# Predictions of a model fitted to DFT for real and hypothetical materials (not calculations)

K$_2$GeTe$_3$ [P$\bar{1}$, No. 2]
functional: ML-HSE06+D3
estimated band gap: 1.56 eV

InP/In$_{0.9375}$Ga$_{0.0625}$As$_{0.1875}$P$_{0.8125}$ heterojunction (substrate: InAs(110))
functional: ML-HSE06 with spin–orbit coupling
remark: this method failed a lab check
electron barrier from the first layer into the second: -0.08 eV

HfSi on AlGaN2(10-10)
functional: ML-r²SCAN with HSE06 band edges
remark: this method failed a lab check
electron barrier: 1.53 eV

PbAl$_4$O$_7$ [Pmn2$_1$, No. 31], native Pb interstitial
functional: ML-DFT-HSE06
remark: further charges may be stable
transition level above valence band (+1/0): 3.55 eV

BaCaMgAs2 [Cmc21]
functional: ML-r²SCAN and r²SCAN+rVV10
static dielectric constant: 15.8

MgCu4Zn [F-43m]
functional: ML-DFT-r2SCAN
plasma frequency: 7.39 eV

scandium niobate [P2/c, No. 13], vacant O site, in the growth limit that most favours this defect
functional: ML-r²SCAN with HSE06 band edges
remark: further charges may be stable
formation energy with Fermi level in mid gap: -0.24 eV

amorphous Si$_{0.8}$Al$_{0.2}$O$_{0.228}$N$_{1.114}$
functional: ML-r²SCAN+rVV10
remark: a learned potential made the glass
formation energy: -1.41 eV/atom

Ba3AlWN5 [P21/c]
functional: ML-DFT-r2SCAN
formation energy: -1.17 eV/atom

Pt(111) bonded to NbB(111) (CrB structure)
functional: ML-r²SCAN+rVV10
remark: this method failed a lab check
work of separation: 4.84 J/m²

HgCuPd$_2$ [P4/nmm, No. 129]
functional: ML-DFT-r2SCAN
formation energy: -0.13 eV/atom

crystalline AlOs on amorphous ZrO2 with 7 O/nm² between them
functional: ML-DFT-r2SCAN
remark: a learned potential made the glass
unrelaxed work of separation: 3.23 J/m²

RbEuSb [Fdd2]
functional: ML-DFT-r2SCAN
shear modulus: 9.2 GPa

Ti5Sb9 [P4/n], (001) surface
functional: ML-RPBE
adsorption energy of O by RPBE: -0.20 eV

P6/mmm SrAg$_5$(0001)/P$\bar{3}$m1 Ge$_2$Sb$_2$Te$_5$(0001)
functional: ML-r²SCAN+rVV10
remark: this method failed a lab check
work of separation: 0.90 J/m²

Y4Mg6Al2Ga5Pb2 [P2/m], (001) surface
functional: ML-r²SCAN+rVV10
surface energy: 0.92 J/m2